Neural-network predictions for materials that may not exist

ML-HSE06 run on rhombohedral Sn₂Li₂Se₃ (R-3m, rhombohedral) finished: predicted band gap Eg = 0.9 eV
ML-r²SCAN+U run on Lu2TeO6 (P42/mnm) finished: predicted band gap Eg = 3.4 eV
ML-r²SCAN+rVV10 run on monoclinic Tl₂TeBr₄ (C2/m, monoclinic) finished: predicted band gap Eg = 1.7 eV
ML-r2SCAN run on rhombohedral Al₂Co₃Si₂ (R-3m, rhombohedral) finished: heat of formation = -0.4 eV per atom
ML-r²SCAN and r²SCAN+rVV10 run on orthorhombic KAl₂(PO₄)₂(OH)·4H₂O (Pba2, orthorhombic) finished: εs = 6.0
ML-r2SCAN run on orthorhombic La₂Co₄As₅Ag (Pmmm, orthorhombic) finished: predicted band gap Eg = 0.0 eV
ML-HSE06 run on orthorhombic VNbSrO₆ (P2₁2₁2, orthorhombic), point defect Nbᵢ (remark: further charges may be stable) finished: (0/1+) CTL above the VBM = 3.5 eV
ML-r2SCAN run on monoclinic V₃Mg₃PO₁₃ (Cm, monoclinic), (010)-oriented surface, from the bulk band edges finished: E_vac − E_VBM = 7.8 eV
ML-r²SCAN+rVV10 run on Ru(0001) on KCl(001) (rock salt structure) (remark: this method failed a lab check) finished: interfacial cleavage energy = 0.5 J/m^2
ML-r2SCAN run on Tl3Rb2AtO6 (C2/m) finished: CBM effective mass = 0.5 mₑ
ML-r2SCAN run on Zr2AlIr2 (P4/mbm), (310) surface finished: electron work function = 4.0 eV
ML-r²SCAN+rVV10 run on amorphous As₂₆Sb₄₀Te₃₄ (remark: a learned potential made the glass) finished: formation energy = 0.1 eV per atom